At the ML-r²SCAN level, BeZr2O5 [I4mm] shows a hole mass of 1.80 m_e. According to ML-r2SCAN+rVV10, the (001) surface plane of Ac7Y7ScAgTe23 [P21] has a surface energy of 0.64 J/m2. According to ML-r²SCAN, the (331) surface plane of Li2B [Fm-3m] has a work function of 2.68 eV. According to ML-r2SCAN+rVV10, Lu(0001) with a ThIr5(10-10) overlayer, coincidence cell 2 (remark: this method failed a lab check) has a work of separation of 5.12 J/m².